Estimated by a model fitted to DFT

the aluminum (100) (Fm-3m)/germanium (111) (Fd-3m) interface was studied in ML-r²SCAN+rVV10 (remark: this method failed a lab check: work of separation), where its work of separation equals 1.91 J/m². the niobium carbide (100) (Fm-3m)/Ba2ZrO4 (001) (I4/mmm) interface was studied in ML-r²SCAN+rVV10 (remark: this method failed a lab check: work of separation), where its work of separation equals 0.75 J/m². the calcium fluoride (111) (Fm-3m)/calcium iodide (0001) (P-3m1) interface was studied in ML-r²SCAN+rVV10, where its work of separation equals 0.2 J/m². Within ML-r²SCAN+rVV10, Ce(001) on NaTaO3(120) (orthorhombic perovskite structure) (remark: this method failed a lab check: a work of adhesion's change between two substrates) is found to have a work of separation of 1.57 J/m². the dysprosium oxytelluride (101) (I4/mmm)/antimony telluride (0001) (R-3m) interface was studied in ML-r²SCAN+rVV10, where its work of separation equals 0.43 J/m². the HfRu (110) (Pm-3m)/CuMnAs (100) (P4/nmm) interface was studied in ML-r²SCAN+rVV10, where its work of separation equals 3.26 J/m². Within ML-r²SCAN+rVV10, Pm-3m ThTe(111) on Fm-3m Co2FeAl(111) is found to have a work of separation of 3.81 J/m². the CaSnF6 (01-12) (R-3)/calcium cyanamide (11-20) (R-3m) interface was studied in ML-r²SCAN+rVV10, where its work of separation equals 0.98 J/m². Within ML-r²SCAN+rVV10, the yttrium disilicide (001) (I4_1/amd)/LaZn5 (0001) (P6/mmm) interface is found to have a work of separation of 2.37 J/m². Within ML-r²SCAN+rVV10, R-3 Mo3Te4(11-20) on Fm-3m Ir(111) is found to have a work of separation of 2.22 J/m². the tin monosulfide (100) (Pnma)/yttrium oxyfluoride (0001) (R-3m) interface was studied in ML-r²SCAN+rVV10, where its work of separation equals 0.33 J/m². Within ML-r²SCAN+rVV10, the vanadium (110) (Im-3m)/KErTe2 (10-14) (R-3m) interface (remark: this method failed a lab check: work of separation) is found to have a work of separation of 1.56 J/m².